Neural-network predictions for possibly hypothetical materials (not first-principles results)

Formula & Symmetry & Functional & Result \\
\hline
Mg2SeS & P-4m2 & ML-r2SCAN & high-frequency dielectric constant ε∞ (r2SCAN) 4.02 \\
Ba3Si6AgBiS17 & Pc, no. 7 & ML-HSE06 & optical dielectric constant 5.01 \\
BiP2O6F & P2_1/c, no. 14 & ML-HSE06 & optical dielectric constant 2.96 \\
ordered CaSe0.75S0.25 & R-3m, no. 166 & ML-HSE06 & optical dielectric constant 4.84 \\
Pb3Zr5CO15 & P2_12_12_1, no. 19 & ML-HSE06 & optical dielectric constant 4.54 \\
m-MgB12C2 & - & ML-r2SCAN & optical dielectric constant 7.28 \\
RhScSrO4 & R3m, no. 160 & ML-HSE06 & optical dielectric constant 4.65 \\
MgB2SiN4 & Cmc2_1, no. 36 & ML-r2SCAN & high-frequency dielectric constant ε∞ (r2SCAN) 4.51 \\